Estimated by a model fitted to DFT

corundum (aluminium oxide), pair made of C incorporated on the Al sublattice and vanadium at an interstitial site
functional: estimated HSE06
remark: shallow levels aren't counted
transition level below conduction band (0/-1): 2.8 eV

β-Ga2O3, Li_Ga-O_i complex
functional: ML-HSE06
remark: shallow levels aren't counted
transition level below conduction band (-2/-4): 0.08 eV